Compound, Space group, Method, Young's modulus (Y) [GPa]
ZrMoZn, R-3m, ML-DFT-r2SCAN, 165
NiGe3S6, P-31c, ML-DFT-r2SCAN, 47.1
Y4Co2Sn5, P2/m, ML-DFT-r2SCAN, 104
PdAuSe4, P2/m, ML-DFT-r2SCAN, 52